Estimated by a model fitted to DFT

When Cd replacing Ce next to Se replacing O in ceria (CeO2) is calculated with ML-estimated HSE06 hybrid DFT (remark: shallow levels aren't counted), the (+4/+6) thermodynamic transition level above the valence band edge is 0.45 eV.

When Al on Si's site next to interstitial N in 4H-SiC (P63mc) is calculated with estimated HSE06 hybrid DFT (remark: shallow levels aren't counted), the (+1/+2) thermodynamic transition level above the valence band edge is 0.15 eV.

We ran estimated HSE06 hybrid DFT on P on N's site next to interstitial vanadium (V, which isn't a vacancy) in h-BN (P63/mmc) (remark: shallow levels aren't counted) and found that its (-1/0) thermodynamic transition level above the valence band edge is 4.32 eV.

We ran ML-predicted HSE06 hybrid DFT on Sc at a substitutional site next to Fe in an interstitial position in diamond cubic Si (#227) (remark: shallow levels aren't counted) and found that its (0/+1) thermodynamic transition level above the valence band edge is 0.29 eV.

We ran estimated HSE06 hybrid DFT on Se on S's site next to Zn on Mo's site in 2H-MoS2 (P63/mmc) (remark: shallow levels aren't counted) and found that its (-2/-1) thermodynamic transition level above the valence band edge is 0.67 eV.

We ran surrogate HSE06 hybrid DFT on Zn on Ge's site next to Zn on Ge's site in diamond-cubic Ge (Fd-3m) (remark: shallow levels aren't counted) and found that its (-3/-2) thermodynamic transition level above the valence band edge is 0.49 eV.

We ran estimated HSE06 hybrid DFT on Ga on Sn's site next to Mg on Sn's site in rutile SnO2 (P42/mnm) (remark: shallow levels aren't counted) and found that its (-3/-2) thermodynamic transition level above the valence band edge is 2.02 eV.

We ran ML-HSE06 hybrid DFT on Re replacing In next to a P-site vacancy in zinc blende InP (remark: shallow levels aren't counted) and found that its (+2/+3) thermodynamic transition level above the valence band edge is 0.02 eV.